In<sub>0.3125</sub>Ga<sub>0.6875</sub>As–In<sub>0.3125</sub>Ga<sub>0.6875</sub>Sb heterointerface, coherently strained to (001)-oriented InP | ML-HSE06+SOC (remark: this method failed a lab check) | conduction band lineup (In<sub>0.3125</sub>Ga<sub>0.6875</sub>Sb measured from In<sub>0.3125</sub>Ga<sub>0.6875</sub>As): 0.63 eV
non-crystalline SeS<sub>3</sub> | an ML model of a learned potential | specific mass: 2.53 g cm⁻³
Al<sub>2</sub>As<sub>4</sub>Ba<sub>2</sub>Ca (No. 12), substitutional potassium on the barium site | ML-r2SCAN+rVV10 with HSE06 band edges (remark: further charges may be stable) | E(−1/0) - E<sub>VBM</sub>: 0.03 eV
Mo<sub>4</sub>O<sub>19</sub>Sr<sub>7</sub> (No. 12) | ML-r2SCANh | electronic contribution to the dielectric constant: 4.30
Ba2AgAu (P21/m) | ML-DFT (r2SCAN) | bare plasma frequency ω<sub>pl</sub>: 3.26 eV
Br<sub>6</sub>MgPbRb<sub>2</sub> (No. 14) | ML-r2SCAN+rVV10 | m<sub>e</sub>*: 0.70 m_e
NH4PO2 (P21/c), (10-1) surface, from the bulk band edges | ML-r2SCAN+rVV10 | IP: 6.25 eV
1L-BiOCl supported on CoSi<sub>2</sub>(111) | ML-r2SCAN+rVV10 with HSE06 band edges (remark: this method failed a lab check) | electron injection barrier: 0.24 eV